Within ML-r2SCAN, cubic IrCr3Cd2S8 (space group P4332, No. 212) is found to have an effective mass (holes) of 3.4 m₀. cubic TaYbSr2O6 (space group Fm-3m, No. 225) was studied in ML-r2SCAN, where its effective mass (holes) equals 3.09 m₀. monoclinic C18H10Br2Cl2O2S (space group C2/c, No. 15) was studied in ML-r²SCAN+rVV10, where its effective mass (holes) equals 7.5 m₀. Ca2SiO4 (space group C2/c) was studied in ML-r2SCAN, where its effective mass (holes) equals 4.4 m₀. Within ML-r2SCAN, tetragonal NaCeO5P (space group I-4, No. 82) is found to have an effective mass (holes) of 4.4 m₀. Within ML-r²SCAN+rVV10, triclinic Ge9H6EuN3O7 (space group P-1, No. 2) is found to have an effective mass (holes) of 4.7 m₀. ThSiS4 (space group P21/c) was studied in ML-r²SCAN+rVV10, where its effective mass (holes) equals 1.42 m₀. rhombohedral RbSbS2O8 (space group R32, No. 155) was studied in ML-r²SCAN+rVV10, where its effective mass (holes) equals 5.5 m₀. La24Ti7SbS48 (space group Cmc21) was studied in ML-r²SCAN+rVV10, where its effective mass (holes) equals 16.3 m₀. Within ML-r2SCAN, triclinic CaSr3B8O16 (space group P-1, No. 2) is found to have an effective mass (holes) of 7.5 m₀. Rb3CaMgCdHgCl11 (space group C2) was studied in ML-r²SCAN+rVV10, where its effective mass (holes) equals 4.5 m₀. monoclinic NbLa2AcCa2Ba2O11 (space group Cm, No. 8) was studied in ML-r2SCAN, where its effective mass (holes) equals 3.7 m₀. Within ML-r²SCAN+rVV10, monoclinic BiO(HCO3) (space group P21/c, No. 14) is found to have an effective mass (holes) of 1.76 m₀. C11H17N5O (space group P-1) was studied in ML-r²SCAN+rVV10, where its effective mass (holes) equals 8.7 m₀. Within ML-r2SCAN, Ba2MgN2 (space group Ibam) is found to have an effective mass (holes) of 0.90 m₀. Sc3AlSb4 (space group P-43m) was studied in ML-r²SCAN+rVV10, where its effective mass (holes) equals 0.84 m₀. RbNb(AsO4)2 (space group C2/m) was studied in ML-r2SCAN, where its effective mass (holes) equals 4.9 m₀. C3H6BiI9O (space group P-1) was studied in ML-r²SCAN+rVV10, where its effective mass (holes) equals 2.25 m₀. Within ML-r2SCAN, orthorhombic PtK2S2 (space group Immm, No. 71) is found to have an effective mass (holes) of 1.57 m₀. orthorhombic HfTlF5 (space group Immm, No. 71) was studied in ML-r²SCAN+rVV10, where its effective mass (holes) equals 2.20 m₀. orthorhombic Cs2O2 (space group Immm, No. 71) was studied in ML-r2SCAN, where its effective mass (holes) equals 2.23 m₀. Within ML-r²SCAN+rVV10, tetragonal K5Cs2O2Br3 (space group I4/mmm, No. 139) is found to have an effective mass (holes) of 1.85 m₀. triclinic Li3YGeBi2S8 (space group P-1, No. 2) was studied in ML-r2SCAN, where its effective mass (holes) equals 0.94 m₀. Within ML-r2SCAN, monoclinic ZnMg2PN (space group P21/c, No. 14) is found to have an effective mass (holes) of 0.47 m₀.